Predictions of a model fitted to DFT for materials that may not exist.

We ran ML-r2SCAN+rVV10 with HSE06 band edges on 1L BiOI on a TaSe2 electrode (remark: this method failed a lab check) and found that its electron barrier is 0.76 eV.
When Pa3Tl6InS3O26 [R3m, rhombohedral] is calculated with ML-r2SCAN meta-GGA, the bulk modulus is 72 GPa.
We ran ML-r2SCAN meta-GGA on Ba2Pb2Ti3O10 [Fmm2, orthorhombic] and found that its estimated band gap is 2.47 eV.
When a native silicon interstitial in nickel(II) orthosilicate [I-42d, tetragonal] (growth conditions most conducive to defect formation) is calculated with ML-r2SCAN with HSE06 band edges (remark: further charges may be stable), the formation energy with Fermi level in mid gap is 6.31 eV.
We ran ML-r2SCAN meta-GGA on H12C9O [P21, monoclinic] and found that its static dielectric constant is 3.62.
We ran ML-HSE06+SOC on the ZnxCd1−xSe (x = 0.3125)/In0.1875Al0.625Ga0.1875As0.375Sb0.625 interface, pseudomorphic on InP(001) (remark: this method failed a lab check) and found that its electron barrier from the first layer into the second is 0.99 eV.
When Cr(110) on MoB(110) (α-MoB structure) is calculated with ML-r2SCAN+rVV10 (remark: this method failed a lab check), the work of separation is 4.25 J/m².
When Sc5Ru19Bi12 [P-62m] is calculated with ML-r2SCAN meta-GGA, the plasma frequency is 1.98 eV.
When Cs2RbBa2YTe12 [Cm, monoclinic] is calculated with ML-r2SCAN+rVV10, the shear modulus is 11.3 GPa.
We ran ML-r2SCAN meta-GGA on Cs2H7P3O9 [P-1, triclinic] (remark: without LO-TO splitting) and found that its highest zone-center phonon is 3001 cm-1.
When an AlAs(110)/Ca4As2O(101) junction is calculated with ML-r2SCAN+rVV10 with HSE06 band edges, the valence offset (film less substrate) is -0.55 eV.
We ran ML-r2SCAN meta-GGA on SrMnOSe [P21/m, monoclinic] and found that its electronic permittivity is 4.57.
When Mo2Cr2C3 [P4/mmm] is calculated with ML-r2SCAN meta-GGA, the formation energy is 0.05 eV/atom.
When the (001) surface of Sr2HfO4 [I4/mmm] is calculated with ML-r2SCAN meta-GGA, the surface energy is 0.89 J/m2.
We ran ML-r2SCAN+rVV10 on a-Al2O3-Y2O3-Ta2O5 (20 mol% Y2O3 and 14 mol% Ta2O5, balance Al2O3) (remark: a learned potential made the glass) and found that its density is 4.62 g/cm³.
When Ge4BiAs3 [I-42m, tetragonal] is calculated with ML-r2SCAN+rVV10, the bulk modulus is 51.4 GPa.
When a-La0.75Al0.13Si0.12OxNy (N/(N+O) = 0.06) is calculated with ML-r2SCAN+rVV10 (remark: a learned potential made the glass), the Young's modulus is 82 GPa.
When CdSr2F6 [P42/mnm, tetragonal] (at T = 300 K) is calculated with ML-r2SCAN meta-GGA, the isotopically pure lattice thermal conductivity is 2.46 W/(m K).
When LaZrCu10 [Fm-3m, cubic] is calculated with ML-r2SCAN meta-GGA, the estimated band gap is 0.00 eV.
We ran ML-r2SCAN meta-GGA on Ti8NbIn8P7O48 [P1, triclinic] and found that its hole mass is 10.7 m_e.
We ran ML-r2SCAN with HSE06 band edges on Ti3Au on top of AlGaSb2(001) (remark: this method failed a lab check) and found that its electron barrier is 0.47 eV.
We ran an ML model of a dielectric-dependent hybrid+SOC on the β-Al1.25In0.25Ga0.5O3/β-(AlxGa1−x)2O3 (x = 0.25) interface, pseudomorphic on β-AlGaO3(001) (remark: this method failed a lab check) and found that its hole barrier from the first layer into the second is -0.17 eV.
We ran ML-r2SCAN meta-GGA on ScSn2 on top of Si(001) and found that its interface energy is 0.58 J/m².
We ran ML-HSE06+SOC on the AlxGa1−xAs (x = 0.5625)/In0.5Al0.25Ga0.25P interface, pseudomorphic on AlAs0.875P0.125(001) (remark: this method failed a lab check) and found that its electron barrier from the first layer into the second is -0.06 eV.